Machine-learning estimates, not calculations

{"compound": "P4/nmm Ta2Se(001) on Fm-3m HfB12(100)", "method": "estimated r2SCAN+rVV10", "work of separation [J/m2]": 0.68}
{"compound": "I4/mmm NbGa3(101) on Fddd TiGe2(111)", "method": "estimated r2SCAN+rVV10", "work of separation [J/m2]": 2.51}
{"compound": "monoclinic Gd₃BiO₃(100) covered by antifluorite dirhodium phosphide (100)", "method": "estimated r2SCAN+rVV10", "remark": "this method failed a lab check: work of separation", "work of separation [J/m2]": 2.9}
{"compound": "trigonal magnesium iodide (0001) covered by scheelite-type zirconium germanate (001)", "method": "estimated r2SCAN+rVV10", "work of separation [J/m2]": 0.32}
{"compound": "rhombohedral NaInSe₂(10-11) covered by tetragonal tellurium dioxide (100)", "method": "estimated r2SCAN+rVV10", "work of separation [J/m2]": 0.66}
{"compound": "I4/mmm Pt2Si(112) on Fdd2 PdF4(110)", "method": "estimated r2SCAN+rVV10", "remark": "this method failed a lab check: work of separation", "work of separation [J/m2]": 2.58}
{"compound": "orthorhombic BaAg₂(011) covered by hexagonal LiPd(10-11)", "method": "estimated r2SCAN+rVV10", "work of separation [J/m2]": 1.49}
{"compound": "orthorhombic OsAs₂(010) covered by tetragonal Mn₃Ga(001)", "method": "estimated r2SCAN+rVV10", "remark": "this method failed a lab check: work of separation", "work of separation [J/m2]": 3.01}
{"compound": "orthorhombic germanium selenide (100) covered by cubic indium antimonide (110)", "method": "estimated r2SCAN+rVV10", "work of separation [J/m2]": 0.29}
{"compound": "AlB2-type ytterbium disilicide (11-20) covered by body-centered tetragonal indium(101)", "method": "estimated r2SCAN+rVV10", "work of separation [J/m2]": 1.09}
{"compound": "Fm-3m ScB12(100) on F-43m BN(100)", "method": "estimated r2SCAN+rVV10", "remark": "this method failed a lab check: work of separation", "work of separation [J/m2]": 5.94}
{"compound": "antifluorite potassium sulfide (111) covered by half-Heusler YNiSb(100)", "method": "estimated r2SCAN+rVV10", "work of separation [J/m2]": 0.74}
{"compound": "rhombohedral strontium nitride iodide (10-14) covered by hexagonal lead iodide (0001)", "method": "estimated r2SCAN+rVV10", "work of separation [J/m2]": 0.29}
{"compound": "tetragonal barium peroxide (001) covered by hexagonal rhenium(10-10)", "method": "estimated r2SCAN+rVV10", "remark": "this method failed a lab check: work of separation", "work of separation [J/m2]": 3.52}
{"compound": "P63mc ZnS(10-10) [4H polytype] on R-3m UO2F2(0001)", "method": "estimated r2SCAN+rVV10", "work of separation [J/m2]": 0.18}
{"compound": "Fm-3m Al(111) on I41/a BaMoO4(112)", "method": "estimated r2SCAN+rVV10", "remark": "this method failed a lab check: work of separation", "work of separation [J/m2]": 0.65}